Neural-network predictions for possibly hypothetical materials.

* (001) HfO4Pd surface in I4_1/a: an ML model of the study of adsorption in HSE06+D4 (starting from r2SCAN's structures) adsorption energy of hydrogen from HSE06 with the D4 dispersion correction -2.22 eV